# Properties predicted by machine learning for known or invented materials (not simulated directly)

crystal & method & remark & work of separation [J m⁻²] \\
\hline
interface between TiN(001) and ZrO₂(210) (polar orthorhombic hafnia structure) & ML-r2SCAN+rVV10 & this method failed a lab check & 1.21 \\
interface between NiAl(110) and VC(110) (rock salt type) & ML-r2SCAN+rVV10 & this method failed a lab check & 3.85 \\
interface between Na(110) and MgWO₄(010) (wolframite type) & ML-r2SCAN+rVV10 & this method failed a lab check & 0.57 \\
Co(0001) on Pt2Si(100) (ThH2 structure) & ML-r2SCAN+rVV10 & this method failed a lab check & 3.61 \\
interface between AgMg(110) and Sn-terminated Zr₂SnC(0001) (211 MAX type) & ML-r2SCAN+rVV10 & this method failed a lab check & 1.94 \\
NiAl(110) on Co-ended CoSi(111) (FeSi structure) & ML-r2SCAN+rVV10 & this method failed a lab check & 3.09 \\
interface between Pt(111) and B-terminated HfB₂(0001) (aluminium diboride type) & ML-r2SCAN+rVV10 & this method failed a lab check & 4.57 \\
interface between Au(001) and LaInO₃(100) (orthorhombic perovskite type) & ML-r2SCAN+rVV10 & this method failed a lab check & 1.07 \\
interface between TiAl(101) and RuO₂(100) (rutile type) & ML-r2SCAN+rVV10 & this method failed a lab check & 5.39 \\
interface between NiAl(110) and Mo₂N(001) (anti-anatase type) & ML-r2SCAN+rVV10 & this method failed a lab check & 3.04 \\
Ta(110) on W-ended W2B(001) (CuAl2 structure) & ML-r2SCAN+rVV10 & this method failed a lab check & 5.77 \\
interface between TiAl(101) and TaC(001) (rock salt type) & ML-r2SCAN+rVV10 & this method failed a lab check & 2.80 \\
interface between Cu₃Au(111) and N-terminated Ta₂N(0001) (ε-Fe2N type) & ML-r2SCAN+rVV10 & this method failed a lab check & 1.71 \\
interface between Ni(001) and ReB₂(112̄0) (rhenium diboride type) & ML-r2SCAN+rVV10 & this method failed a lab check & 5.25 \\
interface between Ga(010) and Ni₂Si(101) (Co2Si type) & ML-r2SCAN+rVV10 & this method failed a lab check & 2.74 \\
interface between Bi(0001) and PtSi(011) (MnP type) & ML-r2SCAN+rVV10 & this method failed a lab check & 0.93 \\